Learned estimates of DFT results.

## glassy Si16As6Te50S28 (at.%)
ML-r2SCAN with HSE06's shift results
remark: a learned potential made the glass; this method failed a lab check
predicted E_Tauc: 0.84 eV

## Np2O2NCl in P4mm, No. 99
ML-r²SCAN results
electron effective mass: 3.7 mₑ

## CsBa3CeMo3P4O21 in P21, No. 4
ML-PBEsol+U results
high-frequency relative permittivity: 3.36

## a-Co64Ta6Si15B15 (at.%)
ML-r²SCAN results
remark: a learned potential made the glass; the modulus is about 15% above a fully relaxed glass's
Young's modulus E: 191 GPa

## hexagonal Ho (0001) grown on cubic BAs (110)
ML-r2SCAN+rVV10 results
remark: this method failed a lab check
ideal work of separation: 2.92 J m-2

## film of rhombohedral Tl2O (0001) on cubic Ge (100)
ML-r2SCAN+rVV10 with HSE06 band edges results
valence band offset (film relative to the substrate): -1.01 eV

## Sr2PtAl3 in P6/mmm, No. 191
ML-PBEsol + SOC results
electron-phonon resistivity at 300 K: 31.8 μΩ-cm

## TbMnO3 in Pnma, No. 62
ML-r2SCAN+U and HSE06 results
ε(0): 17.1

## Ir7In6Si8 in Im-3m, neutral Ir vacancy, Ir-rich
ML-r²SCAN results
defect formation enthalpy ΔH_f: 1.49 eV

## glassy HfO2–P2O5 (83 mol% HfO2, 17 mol% P2O5)
ML-r²SCAN results
remark: a learned potential made the glass
static k value: 12.3

## R-3c InBO3(10-11) on C2/c Nb2O5(100)
ML-r2SCAN+rVV10 with HSE06 band edges results
valence band offset (film relative to the substrate): 0.16 eV

## CdSe (0001) covered by YC2
ML-r²SCAN results
areal energy density of the interface: -1.23 J m-2

## glassy SiO2–B2O3–TiO2–GeO2 (67.4 mol% SiO2, 8.7 mol% B2O3, 14.1 mol% TiO2, 9.8 mol% GeO2)
ML-r2SCAN+rVV10 results
remark: a learned potential made the glass
Young's modulus E: 53 GPa

## cubic MgAu (110)/cubic CsPbCl3 (100) stack
ML-r2SCAN+rVV10 with HSE06 band edges results
remark: this method failed a lab check
barrier height Φ_Bn: 0.24 eV

## RbPd2Sb2(131) slab in C2/m, No. 12
ML-GGA-PBEsol results
work function: 3.66 eV

## monolayer MoTe2 supported on Pb (111)
ML-r2SCAN+rVV10 with HSE06 band edges results
remark: this method failed a lab check
barrier height Φ_Bn: 0.44 eV